Q: What does ML-hybrid DFT (HSE06) give for the (001) surface plane of monoclinic Pt2V2O11Se2 in P2_1/m (from the bulk band edges)?
A: The ionization potential is 6.3 eV.

Q: What does ML-r2SCAN+U give for triclinic Ca14Ge2As7W7O45 in P-1?
A: The hole effective mass is 7 m_0.

Q: What does ML-r2SCAN+D3 give for amorphous Ga0.08Sb0.07Te0.26Se0.59 (remark: a learned potential made the glass)?
A: The E_form is -0.1 eV atom⁻¹.

Task: estimate the ML-DFT (r2SCAN) result for the (1-20) surface of YScO2(O2) in P-1.
Answer: surface energy σ 1.0 J/m^2

Q: What does ML-DFT (r2SCAN) give for Zr2Co3 in Fdd2?
A: The rigidity modulus is 39 GPa.

Task: estimate the ML-r2SCAN+rVV10 result for Hf2CoRhBi2 in Pm (remark: without LO-TO splitting).
Answer: maximum zone-center phonon frequency (no LO-TO splitting) 221 cm^-1

Task: estimate the ML-DFT (r2SCAN) result for monoclinic AlYHgSiO6 in C2.
Answer: rigidity modulus 55 GPa

Task: estimate the ML-DD-RSH-CAM result for a P vacancy in tetragonal SnGa2MgP4 in I-4 (remark: further charges may be stable).
Answer: (0/-1) charge transition level above the VBM 1.3 eV

Q: What does ML-DFT (r2SCAN) give for LaTe2Pb6O6F7 in P-6m2?
A: The electronic dielectric constant is 4.6.

Q: What does ML-DFT (r2SCAN) give for rhombohedral Al2AuSr in R-3m?
A: The plasma frequency ωp is 4.8 eV.

Task: estimate the ML-r2SCAN+rVV10 with HSE06 band edges result for pyrochlore La2Zr2O7(110) on a cubic Si(100) substrate, fit 2.
Answer: VBM of La2Zr2O7 relative to Si -3.3 eV

Q: What does ML-hybrid DFT (HSE06) give for triclinic C16H20CoO10 in P-1?
A: The electronic dielectric constant is 2.8.